Estimated by a model fitted to DFT

We ran ML-HSE06 on hafnium at the gallium position next to arsenic at the nitrogen position (Hf_Ga–As_N) in wurtzite GaN in P6₃mc (remark: shallow levels aren't counted) and found that its (2+/1+) double donor level below the conduction band is 3.16 eV.